Estimates for ideal, clean interfaces

film of Zn(0001) on B-ended TiB2(0001) (aluminium diboride structure) by estimated r²SCAN+rVV10 (remark: this method has passed no lab check, and failed one on pairs that react) => work of separation (WoS) 2.53 J m-2
Fd-3m YPt2(100) on I-42m Ag2ZnSnS4(001) by estimated r²SCAN+rVV10 (remark: this method failed a lab check: work of separation) => work of interfacial separation 2.19 J m-2
Ru(10-10) on ilmenite-type CaSnO3(10-14) by estimated r²SCAN+rVV10 (remark: this method failed a lab check: work of separation) => work of interfacial separation 2.05 J m-2
R-3m PtCoO2(0001) on P21/m PbTi3O7(001) by estimated r²SCAN+rVV10 (remark: this method failed a lab check: work of separation) => work of interfacial separation 2.56 J m-2
P42/nmc HfO2(001) on R3m Sb2TeSe2(0001) by estimated r²SCAN+rVV10 => work of interfacial separation 0.3 J m-2
V3Ge(100) on Ca3PN(100) by estimated r²SCAN+rVV10 (remark: this method failed a lab check: work of separation) => work of interfacial separation 2.11 J m-2
MgGeAs2(100) on monoclinic Al2O3(100) by estimated r²SCAN+rVV10 => work of interfacial separation 0.48 J m-2
TaB2(10-11) on HoMg(110) by estimated r²SCAN+rVV10 => work of interfacial separation 2.86 J m-2
Ni2B(101) on YSe(100) by estimated r²SCAN+rVV10 => work of interfacial separation 2.54 J m-2
Pt3Te4(0001) on BaAl2O4(0001) by estimated r²SCAN+rVV10 (remark: this method failed a lab check: work of separation) => work of interfacial separation 0.46 J m-2
Ni3P(110) on V3B4(001) by estimated r²SCAN+rVV10 => work of interfacial separation 4.96 J m-2
Cu(110) on CaCl2(110) by estimated r²SCAN+rVV10 (remark: this method failed a lab check: work of separation) => work of interfacial separation 0.49 J m-2
F-43m BN(110) on R-3m CuGaO2(01-12) by estimated r²SCAN+rVV10 => work of interfacial separation 0.64 J m-2
Ba2HfS4(001) on ferroelectric orthorhombic ZrO2(110) by estimated r²SCAN+rVV10 => work of interfacial separation 1.36 J m-2
Pnma SrNbO3(101) on F-43m GaAs(100) by estimated r²SCAN+rVV10 (remark: this method failed a lab check: work of separation) => work of interfacial separation 1.6 J m-2
Fm-3m NiSi2(110) on Pm-3m TiRu(100) by estimated r²SCAN+rVV10 => work of interfacial separation 4.25 J m-2
MgPd(100) on VTc(111) by estimated r²SCAN+rVV10 => work of interfacial separation 3.83 J m-2
I4/m Nb5Se4(110) on Fm-3m KI(100) by estimated r²SCAN+rVV10 (remark: this method failed a lab check: work of separation) => work of interfacial separation 0.35 J m-2
LaCu2(10-10) on AlB2-type YSi2(10-11) by estimated r²SCAN+rVV10 => work of interfacial separation 2.44 J m-2
AlB2-type YSi2(11-20) on Ti(10-11) by estimated r²SCAN+rVV10 => work of interfacial separation 3.08 J m-2
BeTe(110) on Rb2O(110) by estimated r²SCAN+rVV10 => work of interfacial separation 0.46 J m-2
Mn2Au(110) on Mo5Si3(101) by estimated r²SCAN+rVV10 => work of interfacial separation 3.24 J m-2
NdCd(111) on Ta(110) by estimated r²SCAN+rVV10 => work of interfacial separation 2.83 J m-2
BaAg5(0001) on NbIr(101) by estimated r²SCAN+rVV10 => work of interfacial separation 2.61 J m-2